Machine-learning estimates, not calculations

crystal	theory	remark	work of separation [J/m²]
LuRh2(111) on a ScSe(100) substrate	ML-estimated r2SCAN+rVV10	-	2.5
Cr3C2(001) on a TaO2(110) substrate	ML-estimated r2SCAN+rVV10	-	2.6
Nb2AlC(10-10) on a PdHg(110) substrate	ML-estimated r2SCAN+rVV10	-	1.8
UO2F2(0001) on an InP(111)B substrate	ML-estimated r2SCAN+rVV10	-	0.3
LaBr3(10-10) on a RbHoSe2(10-14) substrate	ML-estimated r2SCAN+rVV10	-	0.4
Re(0001) on an Y5Ge3(0001) substrate	ML-estimated r2SCAN+rVV10	-	3.2
Zr2InN(0001) on a SrNb4O6(001) substrate	ML-estimated r2SCAN+rVV10	-	2.5
ScB12(110) on a Lu2O3(110) substrate	ML-estimated r2SCAN+rVV10	this method failed a lab check: work of separation	2.8
Nb5N6(10-10) on a 4H SiC(11-20) substrate	ML-estimated r2SCAN+rVV10	this method failed a lab check: work of separation	3.4
Zr(0001) on GaPO4(01−12) (berlinite structure)	ML-estimated r2SCAN+rVV10	this method failed a lab check: a work of adhesion's change between two substrates	2.5
P6/mmm TaB2(10-11) on P-3m1 MgBe2N2(0001)	ML-estimated r2SCAN+rVV10	this method failed a lab check: work of separation	0.7
BaMoO4(101) on a hexagonal MoS2(0001) substrate	ML-estimated r2SCAN+rVV10	-	0.3
Zr2Ni(110) on a Rb2Te(111) substrate	ML-estimated r2SCAN+rVV10	this method failed a lab check: work of separation	0.7
P63/mmc Ta2GaC(0001) on I-42d CuAlTe2(103)	ML-estimated r2SCAN+rVV10	this method failed a lab check: work of separation	2.6
RuB2(001) on an Ag(100) substrate	ML-estimated r2SCAN+rVV10	-	2.6
FeCo(110) on an In(110) substrate	ML-estimated r2SCAN+rVV10	-	2.5
Au(100) on a TeO2(100) substrate	ML-estimated r2SCAN+rVV10	this method failed a lab check: work of separation	0.5
NbAs2(20-1) on a monoclinic MoTe2(001) substrate	ML-estimated r2SCAN+rVV10	-	0.5
P4/mbm Mo3B2(100) on F-43m GaAs(110)	ML-estimated r2SCAN+rVV10	this method failed a lab check: work of separation	2.4
Fm-3m TaN(100) on P21/m MoTe2(001)	ML-estimated r2SCAN+rVV10	-	1.3
La10Si8O3(10-10) on a ThTe(111) substrate	ML-estimated r2SCAN+rVV10	-	1.9
CuTe(001) on a SrCN2(01-12) substrate	ML-estimated r2SCAN+rVV10	this method failed a lab check: work of separation	0.3
ThN(111) on a monoclinic Al2O3(100) substrate	ML-estimated r2SCAN+rVV10	this method failed a lab check: work of separation	1
ScAl3(111) on a WC(11-20) substrate	ML-estimated r2SCAN+rVV10	-	4.1